Machine-learning estimates, not calculations

Formula	Theory	Remark	Result
Hf (0001) on rutile-type GeO₂ (110)	ML-r2SCAN+rVV10	this method failed a lab check: a work of adhesion's change between two substrates	interface separation energy 3.2 J/m²
Pbcm TlF(100) on P-3m1 La2O3(01-11)	ML-r2SCAN+rVV10	-	work of separation per unit area 0.4 J/m²
P-31m Ta2N(10-10) on P63mc ZnO(10-10)	ML-r2SCAN+rVV10	this method failed a lab check: work of separation	work of separation per unit area 2.7 J/m²
Y₅Ge₃ (0001) (P6₃/mcm) on top of CdSe (10-10) (P6₃mc)	ML-r2SCAN+rVV10	this method failed a lab check: work of separation	work of separation per unit area 1.9 J/m²
Au (111) (Fm-3m) on top of MoP (0001) (P-6m2)	ML-r2SCAN+rVV10	-	work of separation per unit area 3.4 J/m²
Yb (111) (Fm-3m) on top of CaCN₂ (11-20) (R-3m)	ML-r2SCAN+rVV10	this method failed a lab check: work of separation	work of separation per unit area 1 J/m²
MoC (10-10) (P-6m2) on top of SrZrO₃ (100) (Pm-3m)	ML-r2SCAN+rVV10	this method failed a lab check: work of separation	work of separation per unit area 1 J/m²
Nb₄N₅ (001) (I4/m) on top of ZrS (001) (P4/nmm)	ML-r2SCAN+rVV10	-	work of separation per unit area 1.6 J/m²
Sb₂AsS₂ (20-1) (C2/m) on top of AgBr (110) (Fm-3m)	ML-r2SCAN+rVV10	-	work of separation per unit area 0.5 J/m²
ThP (100) (Fm-3m) on top of ScAl₃ (100) (Pm-3m)	ML-r2SCAN+rVV10	-	work of separation per unit area 2 J/m²
R-3m MoB2(10-11) on Pbcn W2C(101)	ML-r2SCAN+rVV10	-	work of separation per unit area 5.3 J/m²
P-6m2 WC(10-10) on Pm-3m LaZn(110)	ML-r2SCAN+rVV10	-	work of separation per unit area 3.4 J/m²
Fm-3m Co(110) on Pm-3m Ba3SnO(110)	ML-r2SCAN+rVV10	-	work of separation per unit area 1.4 J/m²
Ni₃Se₂ (10-11) (R32) on top of Ni (111) (Fm-3m)	ML-r2SCAN+rVV10	-	work of separation per unit area 2.4 J/m²
Ge₂Sb₂Te₅ (0001) (P-3m1) on top of BaCu₂Se₂ (100) (Pnma)	ML-r2SCAN+rVV10	-	work of separation per unit area 0.6 J/m²
Ni₃C (01-12) (R-3c) on top of CrSb (10-10) (P6₃/mmc)	ML-r2SCAN+rVV10	-	work of separation per unit area 2.9 J/m²
R-3 La4Ti3O12(0001) on P4/nmm AgLaOS(001)	ML-r2SCAN+rVV10	-	work of separation per unit area 1.1 J/m²
Cr₃C (010) (Pnma) on top of TiGe₂ (001) (Fddd)	ML-r2SCAN+rVV10	-	work of separation per unit area 4.9 J/m²
NiAl (110) on rutile-type GeO₂ (110)	ML-r2SCAN+rVV10	this method failed a lab check: a work of adhesion's change between two substrates	interface separation energy 1.4 J/m²
ScPt₃ (111) (Pm-3m) on top of Ba₃As₂O₈ (0001) (R-3m)	ML-r2SCAN+rVV10	this method failed a lab check: work of separation	work of separation per unit area 1 J/m²
Fm-3m HgPo(110) on Ibam Ti6Ge5(010)	ML-r2SCAN+rVV10	-	work of separation per unit area 1.9 J/m²
TiGa₃ (001) (I4/mmm) on top of GeTe (100) (Fm-3m)	ML-r2SCAN+rVV10	this method failed a lab check: work of separation	work of separation per unit area 1.6 J/m²
Pd₃Sn (100) (Pm-3m) on top of CsPbCl₃ (100) (Pm-3m)	ML-r2SCAN+rVV10	this method failed a lab check: work of separation	work of separation per unit area 1 J/m²
PdHg (101) (P4/mmm) on top of Li₃PO₄ (100) (Pnma)	ML-r2SCAN+rVV10	this method failed a lab check: work of separation	work of separation per unit area 0.5 J/m²
PdCu₃ (110) (Pm-3m) on top of K₂Pt (111) (Fm-3m)	ML-r2SCAN+rVV10	this method failed a lab check: work of separation	work of separation per unit area 1.5 J/m²
P3121 GaAsO4(01-12) on P3121 GeO2(10-11)	ML-r2SCAN+rVV10	-	work of separation per unit area 2.3 J/m²
Re (0001) on 4H-type SiC (11−20)	ML-r2SCAN+rVV10	this method failed its lab check	interface separation energy 4 J/m²
P6/mmm YSi2(10-10) on R-3m RbDyS2(0001)	ML-r2SCAN+rVV10	this method failed a lab check: work of separation	work of separation per unit area 0.3 J/m²
Ti₂Se (100) (Pnnm) on top of NbSi₂ (10-10) (P6₂22)	ML-r2SCAN+rVV10	-	work of separation per unit area 3.4 J/m²
Pt (111) (Fm-3m) on top of Na₃Sb (0001) (P6₃/mmc)	ML-r2SCAN+rVV10	this method failed a lab check: work of separation	work of separation per unit area 1.6 J/m²
TaAs₂ (20-1) (C2/m) on top of Ti₉Se₂ (010) (Pbam)	ML-r2SCAN+rVV10	-	work of separation per unit area 2.4 J/m²
CaZn₂As₂ (0001) (P-3m1) on top of YScO₃ (110) (Pnma)	ML-r2SCAN+rVV10	-	work of separation per unit area 1 J/m²